Machine-learning estimates, not calculations

Crystal; Method; Remark; Work of separation [J m-2]
P6/mmm ZrB2(0001) on I4/mmm OsAl2(001); estimated r²SCAN+rVV10; this method failed a lab check: work of separation; 3.95
Ce(001)/YB2(10−11) (aluminium diboride structure); estimated r²SCAN+rVV10; this method has passed no lab check, and failed one on pairs that react; 2.53
P21/c MoO2(10-1) on Fd-3m YPt2(111); estimated r²SCAN+rVV10; -; 3.28
Au(100)/Ga2AsP(001) [zincblende (100)] stack; estimated r²SCAN+rVV10; this method failed a lab check: work of separation; 1.51